Values estimated by a neural network for materials that may not exist (not first-principles results):

With ML-r2SCAN+rVV10, we obtain for a single Rb ↔ Pt site swap in Rb6Pd2Pt in R3m (charge: 0) an energy to exchange two nearby atoms of 1.80 eV.